Machine-learning estimates, not calculations

We ran estimated r2SCAN+rVV10 on hexagonal YSi2(11-20) grown on rhombohedral RbHoS2(0001) (remark: this method failed a lab check: work of separation) and found that its W_sep is 0.32 J m⁻².
We ran estimated r2SCAN+rVV10 on trigonal IrGe4(10-10) grown on trigonal Nd2O2Se(01-11) (remark: this method failed a lab check: work of separation) and found that its W_sep is 0.97 J m⁻².
When zircon-type HfSiO4(100) grown on hexagonal InGaO3(0001) is calculated with estimated r2SCAN+rVV10, the W_sep is 1.24 J m⁻².
We ran estimated r2SCAN+rVV10 on cubic HfC(100) grown on pyrite CuS2(100) and found that its W_sep is 1.22 J m⁻².
When cubic YZn(100) grown on cubic TmAu(111) is calculated with estimated r2SCAN+rVV10, the W_sep is 2.6 J m⁻².
When cubic TmAu(110) grown on orthorhombic TiSi(001) is calculated with estimated r2SCAN+rVV10, the W_sep is 2.43 J m⁻².
When Pm-3m Sr3SnO(100) on Fm-3m KCl(100) is calculated with estimated r2SCAN+rVV10 (remark: this method failed a lab check: work of separation), the W_sep is 0.34 J m⁻².
When P-6m2 TaN(11-20) on Fm-3m Cu(100) is calculated with estimated r2SCAN+rVV10, the W_sep is 3.18 J m⁻².
When cubic LuS(100) grown on B1 NdS(100) is calculated with estimated r2SCAN+rVV10, the W_sep is 0.8 J m⁻².
We ran estimated r2SCAN+rVV10 on Pnma Ir2Si(100) on Pnnm In4Se3(100) (remark: this method failed a lab check: work of separation) and found that its W_sep is 2.5 J m⁻².
When trigonal ZrTe2(0001) grown on cubic BeS(110) is calculated with estimated r2SCAN+rVV10 (remark: this method failed a lab check: work of separation), the W_sep is 0.25 J m⁻².
We ran estimated r2SCAN+rVV10 on the K(110)–α-MoB-structured WB(110) interface (remark: this method has passed no lab check, and failed one on pairs that react) and found that its W_sep is 1.18 J m⁻².
When tetragonal AlGaAs2(112) [zincblende (110)] grown on orthorhombic CaSnO3(001) is calculated with estimated r2SCAN+rVV10, the W_sep is 1.62 J m⁻².
When orthorhombic NiSi(001) grown on cubic Mo3Ge(110) is calculated with estimated r2SCAN+rVV10, the W_sep is 4.64 J m⁻².
We ran estimated r2SCAN+rVV10 on hexagonal Cr2AlC(0001) grown on face-centered cubic Pt(110) and found that its W_sep is 5.5 J m⁻².
When P21/m ZrS3(001) on F-43m InP(110) is calculated with estimated r2SCAN+rVV10, the W_sep is 0.24 J m⁻².
We ran estimated r2SCAN+rVV10 on tetragonal TiAl3(101) grown on β-Li3Sb(100) (remark: this method failed a lab check: work of separation) and found that its W_sep is 1.54 J m⁻².
We ran estimated r2SCAN+rVV10 on P42/mnm IrO2(101) on P-3m1 CaCd2As2(0001) (remark: this method failed a lab check: work of separation) and found that its W_sep is 1 J m⁻².
We ran estimated r2SCAN+rVV10 on face-centered cubic Pd(110) grown on tetragonal ZrSiS(001) and found that its W_sep is 1.94 J m⁻².
When rhombohedral LaAlO3(10-14) grown on B2 TlCl(110) is calculated with estimated r2SCAN+rVV10, the W_sep is 0.77 J m⁻².
We ran estimated r2SCAN+rVV10 on cubic MgAu(111) grown on cubic HfC(100) and found that its W_sep is 1.78 J m⁻².
We ran estimated r2SCAN+rVV10 on I4/mcm Mo5Ge3(110) on Pm-3m NbO(110) and found that its W_sep is 2.34 J m⁻².
When α-Co2Si(101) grown on hexagonal C(0001) is calculated with estimated r2SCAN+rVV10, the W_sep is 0.78 J m⁻².
We ran estimated r2SCAN+rVV10 on P4/nmm ZrSiS(001) on R-3m Bi2Se3(0001) (remark: this method failed a lab check: work of separation) and found that its W_sep is 0.3 J m⁻².